At the ML-r2SCAN level, K/AlGaN2(10-10) shows an interface energy E_int of 1.58 J/m2. According to ML-r2SCAN, CuSe2/CdTe(001) has an interface energy E_int of 0.22 J/m2.